These calculated values have been blurred a little, so none is exact

When a carbon–lithium defect pair (C$_{N}$–Li$_{Al}$) in w-AlN is calculated with approximate DFT-HSE06 (remark: C_N–Li_Al(+3) can rearrange into a lower defect; C_N–Li_Al(+2) has rearranged away from the named sites; C_N–Li_Al can rearrange into a lower defect), the charge-state transition level (2+/3+) referenced to the VBM is 0.95 eV. We ran approximate DFT-HSE06 on a vacancy of In next to a vacancy of O in InGaZnO4 in P2/m (an ordered alloy) and found that its charge-state transition level (−/0) referenced to the VBM is 1.35 eV. When a magnesium–sodium defect pair (Mg$_{Si}$–Na$_{i}$) in quartz (SiO$_2$) in P3$_2$21 is calculated with approximate DFT-HSE06 (remark: the host may rearrange around Mg_Si–Na_i(+2); the host may rearrange around Mg_Si–Na_i(+1)), the charge-state transition level (+/2+) referenced to the VBM is 0.74 eV. When N on O's site next to Sr on Hf's site in HfZrO4 in Pc (an ordered alloy) is calculated with approximate DFT-HSE06, the charge-state transition level (+/2+) referenced to the VBM is 2.12 eV. We ran approximate DFT-HSE06 on a germanium–nitrogen defect pair (Ge$_{La}$–N$_{O}$) in hexagonal La$_2$O$_3$ (remark: Ge_La–N_O(+8) may not be converged; Ge_La–N_O(+6) may not be converged) and found that its charge-state transition level (6+/8+) referenced to the VBM is 0.44 eV. We ran approximate DFT-HSE06 on an aluminum–boron defect pair (Al$_{Si}$–B$_{C}$) in 3C-SiC and found that its charge-state transition level (−/0) referenced to the VBM is 0.99 eV. When a fluorine–nitrogen defect pair (F$_{O}$–N$_{O}$) in rhombohedral perovskite LaAlO$_3$ is calculated with approximate DFT-HSE06 (remark: the host may rearrange around F_O–N_O(+2)), the charge-state transition level (+/2+) referenced to the VBM is 1.03 eV. We ran approximate DFT-HSE06 on a silicon–vacancy defect pair (Si$_{Hf}$–Va$_{O}$) in orthorhombic HfO$_2$ in Pca2$_1$ and found that its charge-state transition level (3−/2−) referenced to the VBM is 5.48 eV. When a silver–nitrogen defect pair (Ag$_{Zn}$–N$_{O}$) in wurtzite ZnO is calculated with approximate DFT-HSE06, the charge-state transition level (0/2+) referenced to the VBM is 0.45 eV. When an aluminum–titanium defect pair (Al$_{Si}$–Ti$_{Hf}$) in hafnon (HfSiO$_4$) is calculated with approximate DFT-HSE06, the charge-state transition level (2−/−) referenced to the VBM is 3.91 eV. We ran approximate DFT-HSE06 on N on O's site next to interstitial F in monoclinic ZrO2 in P21/c (remark: N_O–F_i(0) can rearrange into a lower defect; N_O–F_i can rearrange into a lower defect) and found that its charge-state transition level (2−/0) referenced to the VBM is 2.31 eV. When an aluminum–magnesium defect pair (Al$_{Si}$–Mg$_{Si}$) in beta-Si$_3$N$_4$ is calculated with approximate DFT-HSE06, the charge-state transition level (2−/−) referenced to the VBM is 0.97 eV. We ran approximate DFT-HSE06 on an aluminum–manganese defect pair (Al$_{Ga}$–Mn$_{Ga}$) in wurtzite GaN in P6$_3$mc and found that its charge-state transition level (−/0) referenced to the VBM is 0.95 eV. When a vacant gallium site in monoclinic Ga$_2$O$_3$ is calculated with approximate DFT-HSE06 (remark: v_Ga(+2) can rearrange into a lower defect; the host may rearrange around v_Ga(+2); v_Ga(+1) can rearrange into a lower defect; the host may rearrange around v_Ga(+1); v_Ga can rearrange into a lower defect), the charge-state transition level (+/2+) referenced to the VBM is 0.31 eV. When a carbon–vacancy defect pair (C$_{As}$–Va$_{Al}$) in zincblende AlAs is calculated with approximate DFT-HSE06 (remark: C_As–v_Al can rearrange into a lower defect), the charge-state transition level (2−/−) referenced to the VBM is 0.45 eV. We ran approximate DFT-HSE06 on a lithium–lithium defect pair (Li$_{Zn}$–Li$_{Zn}$) in zincblende ZnSe and found that its charge-state transition level (2−/0) referenced to the VBM is 0.2 eV. When a fluorine–selenium defect pair (F$_{S}$–Se$_{S}$) in 2H-MoS$_2$ in P6$_3$/mmc is calculated with approximate DFT-HSE06 (remark: F_S–Se_S(0) has its parts in two layers), the charge-state transition level (0/+) referenced to the VBM is 0.75 eV. We ran approximate DFT-HSE06 on Hf on Ge's site next to a vacancy of Ge in α-quartz GeO2 in P3121 (remark: the host may rearrange around Hf_Ge–v_Ge(+1)) and found that its charge-state transition level (0/+) referenced to the VBM is 0.47 eV. We ran approximate DFT-HSE06 on F on O's site next to a vacancy of O in ZrSiO4 in I41/amd and found that its charge-state transition level (+/3+) referenced to the VBM is 3.89 eV. When a gallium–nickel defect pair (Ga$_{Si}$–Ni$_{i}$) in diamond cubic Si is calculated with approximate DFT-HSE06, the charge-state transition level (−/0) referenced to the VBM is 0.57 eV. When a hafnium–hafnium defect pair (Hf$_{Y}$–Hf$_{Y}$) in cubic Y$_2$O$_3$ is calculated with approximate DFT-HSE06, the charge-state transition level (−/0) referenced to the VBM is 5.35 eV. When an aluminum–carbon defect pair (Al$_{C}$–C$_{i}$) in diamond (C) is calculated with approximate DFT-HSE06 (remark: Al_C–C_i(+2) has rearranged away from the named sites), the charge-state transition level (0/2+) referenced to the VBM is 1.47 eV. We ran approximate DFT-HSE06 on an arsenic–arsenic defect pair (As$_{B}$–As$_{B}$) in cubic BAs and found that its charge-state transition level (0/+) referenced to the VBM is 1.13 eV. We ran approximate DFT-HSE06 on N on O's site next to a vacancy of O in Cu2O in Pn-3m and found that its charge-state transition level (−/0) referenced to the VBM is 0.54 eV. We ran approximate DFT-HSE06 on a vacancy–hydrogen defect pair (Va$_{In}$–H$_{i}$) in bixbyite In$_2$O$_3$ (remark: the host may rearrange around v_In–H_i(+2); the host may rearrange around v_In–H_i(+1)) and found that its charge-state transition level (+/2+) referenced to the VBM is 0.87 eV. We ran approximate DFT-HSE06 on Ca on Al's site next to Si on Al's site in alpha-Al2O3 in R-3c and found that its charge-state transition level (+/2+) referenced to the VBM is 0.87 eV. When a vacant indium site in CuAu-I ordered In$_{0.5}$Ga$_{0.5}$As (ordered alloy structure) is calculated with approximate DFT-HSE06 (remark: v_In can rearrange into a lower defect), the charge-state transition level (−/0) referenced to the VBM is -0.01 eV. When F on O's site next to a vacancy of Ti in rutile TiO2 in P42/mnm is calculated with approximate DFT-HSE06 (remark: sensitive to the host's soft mode; the host may rearrange around F_O–v_Ti(+1); F_O–v_Ti can rearrange into a lower defect), the charge-state transition level (3−/+) referenced to the VBM is 1.12 eV. When a carbon–oxygen defect pair (C$_{N}$–O$_{N}$) in sinoite (Si$_2$N$_2$O) is calculated with approximate DFT-HSE06 (remark: C_N–O_N(0) has rearranged away from the named sites), the charge-state transition level (0/+) referenced to the VBM is 1.83 eV. We ran approximate DFT-HSE06 on N on S's site next to a vacancy of S in 2H-WS2 in P63/mmc and found that its charge-state transition level (−/0) referenced to the VBM is 0.48 eV. We ran approximate DFT-HSE06 on an aluminum–nitrogen defect pair (Al$_{B}$–N$_{B}$) in hexagonal BN and found that its charge-state transition level (+/2+) referenced to the VBM is 0.29 eV. When a tantalum–vacancy defect pair (Ta$_{Sn}$–Va$_{Sn}$) in rutile SnO$_2$ is calculated with approximate DFT-HSE06 (remark: Ta_Sn–v_Sn(+2) can rearrange into a lower defect; the host may rearrange around Ta_Sn–v_Sn(+2); a lower state of Ta_Sn–v_Sn(+2) may be missing; Ta_Sn–v_Sn(+1) can rearrange into a lower defect; the host may rearrange around Ta_Sn–v_Sn(+1); Ta_Sn–v_Sn can rearrange into a lower defect), the charge-state transition level (+/2+) referenced to the VBM is 1.23 eV.